Rough figures, taken from calculations and perturbed at random

[approximate HSE06] monoclinic HfO2, Ti replacing a Hf atom beside Mg replacing a Hf atom (remark: Mg_Hf–Ti_Hf(-4) may not be converged): energy lowering upon pairing, Mg_Hf(-2) + Ti_Hf(-2) → Mg_Hf–Ti_Hf(-4) = -0.45 eV